Estimates, from a fitted model

For each compound: ML-estimated melting point [kelvin]; ML-estimated thermal conductivity κ [W/(m K)]; ML-estimated enthalpy of formation [eV/atom]; ML-estimated bulk modulus [GPa]
VOF, 1745 5.8 -2.92 127
Pt₂O, 1483 32.4 -0.12 223
SmHoIr, 1566 8.1 -0.70 84
TcHO₄, 491 2.77 -1.28 20.4
IBr₅, 346 0.58 -0.15 8.6
AgGa2, 562 60 -0.04 80
OCl, 157 2.28 -0.15 6.7
In₂NiSe₄, 1171 2.41 -0.56 36.0
orthorhombic KInO₂ (Pna2₁), 1623 5.5 -1.84 64
Al12Au, 946 66 -0.12 83
Eu₂S₃, 1834 1.92 -2.18 81
SbF₅, 374 2.57 -2.26 14.2
Ba₃Cr₄Te₉, 1344 0.82 -0.97 40.5
monoclinic Rb₂Te₂O₇ (P2₁/c), 1132 2.30 -1.45 61
Na₂LiSb, 1011 2.25 -0.59 24.2
Tm4Bi3, 2009 2.89 -0.87 65
Cs₀.₇Rb₁.₃, 330 25.1 -0.04 2.29
Sn0.9476Ir0.0824I, 639 0.496 -0.42 21.5
EuIn, 1235 13.6 -0.58 33.8
Mg₃AgBr₇, 807 0.83 -1.56 23.9
Zr2Ga5, 1493 25.5 -0.58 103
IrSi₂, 1769 44.0 -0.50 203
NaH5C2S, 407 2.26 -0.23 11.4
FeAgP, 1212 4.99 -0.18 119
Rb₂SeBr₆, 875 0.56 -1.03 16.1
CuSb(LiSe3)2, 793 1.02 -0.54 34.0
CuMn₂, 1319 33.9 0.01 100
Nd₂₆Ru₈Bi₉, 1288 1.05 -0.64 58
Ni₇Ge, 1507 37.6 -0.15 192
NdY, 1357 11.7 -0.06 37.0
Fm-3m Cs3PrI6, 967 0.442 -1.74 10.2
CaCs₂S₃F, 983 0.78 -1.91 23.3